Estimates for ideal, clean interfaces

I41md NbP(101) on I41/amd CaCrO4(110) was studied in ML-predicted r2SCAN+rVV10 (remark: this method failed a lab check: work of separation), where its separation work equals 1.14 J/m^2. the Sm2O2S(0001) (P-3m1)/Bi4O7(010) (P-1) interface was studied in ML-predicted r2SCAN+rVV10, where its separation work equals 0.85 J/m^2. Within ML-predicted r2SCAN+rVV10, the TbHg(100) (Pm-3m)/NbRu(101) (P4/mmm) interface is found to have a separation work of 3.23 J/m^2. Within ML-predicted r2SCAN+rVV10, the NbN(10-12) (P-6m2)/BaPbO3(100) (Imma) interface (remark: this method failed a lab check: work of separation) is found to have a separation work of 5.33 J/m^2. Within ML-predicted r2SCAN+rVV10, Pm-3n V3Si(110) on Fddd Ag2SeO4(011) (remark: this method failed a lab check: work of separation) is found to have a separation work of 5.1 J/m^2. Within ML-predicted r2SCAN+rVV10, Fm-3m Ag(100) on Pnnm RuSb2(101) (remark: this method failed a lab check: work of separation) is found to have a separation work of 1.86 J/m^2. the ThRh3(111) (Pm-3m)/Ti2Se(010) (Pnnm) interface was studied in ML-predicted r2SCAN+rVV10, where its separation work equals 3.42 J/m^2. the TiSi2(010) (Cmcm)/MgSb2O6(001) (P42/mnm) interface was studied in ML-predicted r2SCAN+rVV10 (remark: this method failed a lab check: work of separation), where its separation work equals 3.95 J/m^2.